Machine-learning estimates, not calculations

Calculations on a manganese–yttrium defect pair (Mn<sub>Al</sub>–Y<sub>Al</sub>) in alpha-Al<sub>2</sub>O<sub>3</sub> with surrogate HSE06 yield a binding energy E<sub>b</sub> ((Mn<sub>Al</sub>-Y<sub>Al</sub>)<sup>2+</sup> from Mn<sub>Al</sub><sup>2+</sup> + Y<sub>Al</sub><sup>0</sup>, positive if bound) of 0.27 eV.